Within ML-r2SCAN, Au₃Bi/amorphous HfSiO₄ (remark: a learned potential made the glass; this method failed a lab check) is found to have an effective metal work function of 4.52 eV. Within ML-r²SCAN+rVV10, a (110) slab of Ce₄Se₃Te in Cmmm is found to have a work function Φ of 3.74 eV. Within ML-HSE06+SOC, Si₀.₄₃₇₅Ge₀.₄₃₇₅Sn₀.₁₂₅/Ga₀.₇₅Al₀.₂₅As, (001) orientation, at the in-plane lattice constant of GaAs (remark: this method failed a lab check) is found to have a valence band offset of Si₀.₄₃₇₅Ge₀.₄₃₇₅Sn₀.₁₂₅ with respect to Al₀.₂₅Ga₀.₇₅As of 0.56 eV. monolayer BiOBr on Ni(111) was studied in ML-r²SCAN+rVV10 with HSE06 band edges (remark: this method failed a lab check), where its electron injection barrier equals -0.49 eV. α-gadolinium sesquisulfide was studied in ML-r²SCAN, quasi-harmonic to first order, where its direction-averaged linear expansion coefficient αL(300 K) computed with the r2SCAN functional equals 11.6 ×10⁻⁶ K⁻¹. Within ML-r2SCAN, a (001) slab of HfZrI₈ in P-1 is found to have an IP of 6.56 eV. Within ML-r2SCAN, the (01-12) surface of CaHf7C4As4 in R3m is found to have a *CO adsorption energy ΔE from r2SCAN of -1.48 eV. Within ML-r²SCAN+rVV10, CoIrSb₄C₆O₆F₂₆ in P1 (remark: without LO-TO splitting) is found to have a top zone-centre optical mode of 1943 cm⁻¹.